Estimates, from a fitted model

For each compound: ML-estimated heat of formation [eV/atom]; ML-estimated Debye temperature [K]; ML-estimated room-temperature thermal conductivity [W/(m K)]; ML-estimated polycrystalline shear modulus [GPa]
Ag3HfF7 is -2.42 184 0.73 12.4
Dy2SnSe5 is -1.46 230 0.99 31.5
Lu12Fe1.4Pb3.6 is -0.43 193 1.58 34.5
MoCl4 is -1.02 186 3.15 9.4
ScHf2O5 is -3.84 462 5.2 92
LiC3 (space group C2/m) is 0.03 591 19.4 40.7
Rb1.9Al1.66Ti6.1O16 is -3.19 533 2.09 60
B7O10 (space group R32) is -2.64 632 9.9 47.4
Cs3Sb2Br8.46I0.54 is -1.28 128 0.274 7.3
Mn7N3 is -0.36 483 9.2 87
La3TaO7 is -3.68 404 1.32 70
SrPHI4 is -0.85 122 0.57 7.3
CuI3 is -0.18 125 0.98 7.3
CsLi2 is 0.02 114 14.5 2.43
TaCu is 0.01 301 40.5 67
Ni6Pt is -0.06 402 116 83
CsLa3O5 is -3.35 294 1.61 35.5
Ni3Al9Si (space group P63/mmc) is -0.40 530 35.8 63
BaCl2(H2S)2 is -1.09 205 1.05 8.6
Ni3Au is 0.00 317 77 63
Zn0.78Cu0.22O is -1.55 392 8.7 40.0
AgPO2 is -1.51 255 1.28 17.9
MgCu2SnSe4 is -0.62 238 2.66 21.1
Ti2GeAs2 is -0.78 396 10.9 71